Estimates for ideal, clean interfaces

Cmcm HfTe5(010) on Fm-3m Mg2Ge(111) | surrogate r2SCAN+rVV10 (remark: this method failed a lab check: work of separation) | work of interfacial separation: 0.41 J/m²
cubic Mo3Si (110)/rhombohedral KHoS2 (10-14) stack | surrogate r2SCAN+rVV10 (remark: this method failed a lab check: work of separation) | work of interfacial separation: 1.78 J/m²
WC-type MoP (10-11)/antiperovskite K3AuO (100) stack | surrogate r2SCAN+rVV10 (remark: this method failed a lab check: work of separation) | work of interfacial separation: 0.84 J/m²
trigonal La2O2S (0001)/rhombohedral RbNdO2 (0001) stack | surrogate r2SCAN+rVV10 | work of interfacial separation: 0.29 J/m²
trigonal CaMg2N2 (10-11)/monoclinic HfO2 (10-1) stack | surrogate r2SCAN+rVV10 | work of interfacial separation: 1.68 J/m²
R-3m Sr2NBr(0001) on Cmcm InVO4(010) | surrogate r2SCAN+rVV10 | work of interfacial separation: 1.04 J/m²
fcc Rh (111)/rhombohedral IrF3 (0001) stack | surrogate r2SCAN+rVV10 (remark: this method failed a lab check: work of separation) | work of interfacial separation: 2.2 J/m²
fcc Pt (110)/rhombohedral Ge4As2Te7 (0001) stack | surrogate r2SCAN+rVV10 (remark: this method failed a lab check: work of separation) | work of interfacial separation: 2.17 J/m²
Pnma TiSi(110) on P42/nmc ZrO2(100) | surrogate r2SCAN+rVV10 (remark: this method failed a lab check: work of separation) | work of interfacial separation: 1.66 J/m²
I4/m Nb4N5(001) on I41md TaP(001) | surrogate r2SCAN+rVV10 | work of interfacial separation: 3.48 J/m²
tetragonal Pd4Se (001)/CsCl-type YbIn (100) stack | surrogate r2SCAN+rVV10 | work of interfacial separation: 3.8 J/m²
cubic Co2MnSi (111)/α-Ti3SiC2 (0001) stack | surrogate r2SCAN+rVV10 | work of interfacial separation: 4.97 J/m²
orthorhombic RuSb2 (101)/hexagonal BaNiO3 (11-20) stack | surrogate r2SCAN+rVV10 | work of interfacial separation: 1.3 J/m²
tetragonal SrGa4 (103)/cubic SrMg (110) stack | surrogate r2SCAN+rVV10 | work of interfacial separation: 1.38 J/m²
fcc Cu (100)/fcc Co (110) stack | surrogate r2SCAN+rVV10 | work of interfacial separation: 3.1 J/m²
CuZn (110)/WC-terminated W2C (110) interface | surrogate r2SCAN+rVV10 (remark: this method has passed no lab check, and failed one on pairs that react) | work of separation (WoS): 3.2 J/m²